Formula & Space group & Case & Method & Remark & Result \\
\hline
melt-quenched amorphous (La2O3)0.254(Al2O3)0.239(ZrO2)0.313(HfO2)0.194 & - & - & ML-r²SCAN+rVV10 & a learned potential made the glass & mass per unit volume 5.72 g cm⁻³ \\
GaCoP2 & P63 & point defect Mg_Ga & ML-DFT-HSE06 & further charges may be stable & (0/−) thermodynamic transition level above the valence band edge 0.06 eV \\
C6H12Br2PbSe2(221) slab & Cmc21 & from the bulk band edges & ML-r²SCAN+rVV10 & - & valence band maximum below the vacuum level 5.32 eV \\
SiGe (75% Ge)/SiGe (71.875% Ge), coherently strained to (001)-oriented Si0.25Ge0.75 & - & - & ML-HSE06 with spin–orbit coupling & this method failed a lab check & VBO (first layer − the second layer) 0.02 eV \\
AgHg2PO4 & Pbam & - & ML-DFT-r2SCAN & - & E_form -1.30 eV per atom \\
Tl6Ba6Hf4IrSb7O36 & R-3m & - & ML-DFT-HSE06 & - & predicted E_g 2.08 eV \\
melt-quenched amorphous SiO2–MgO–Y2O3 (83.9 mol% SiO2, 12.4 mol% MgO, 3.6 mol% Y2O3) & - & - & an ML model of a learned potential & - & density (d) 2.45 g cm⁻³ \\
amorphous S43Sc42La15 oxynitride with 22% N & - & - & ML-DFT-r2SCAN & a learned potential made the glass & energy of formation per atom -2.67 eV per atom \\
TaPdPt & Ama2 & - & ML-r²SCAN, quasi-harmonic to first order & - & r²SCAN orientation-averaged coefficient of linear thermal expansion at 300 K 8.3 10⁻⁶/K \\
InWO2(010) slab & Cmcm & - & ML-DFT-r2SCAN & - & E_surf 0.24 J m-2 \\
Pd3Sr2S2(01-15) slab & R-3m & - & ML-RPBE & - & RPBE E_ad(CO) -1.14 eV \\
RbYS2 & R-3m & point defect N_S & ML-r²SCAN+rVV10 with HSE06 band edges & further charges may be stable & (0/−) thermodynamic transition level above the valence band edge 0.95 eV \\
InAlAs (18.75% In)/HgMgSe (43.75% Hg), coherently strained to (001)-oriented InP & - & - & ML-HSE06 with spin–orbit coupling & this method failed a lab check & CBO (second layer − the first layer) -0.86 eV \\
Ni2ZrSb & P63/mmc & - & ML-PBEsol with spin–orbit coupling & - & resistivity ρ at 300 K 58 μΩ cm \\
Ga2TeS(21-30) slab & P63mc & from the bulk band edges & ML-DFT-HSE06 & - & valence band maximum below the vacuum level 5.16 eV \\
Zr5Rh3Re4Si6(110) slab & Amm2 & - & ML-DFT-r2SCAN & - & electron work function 3.99 eV \\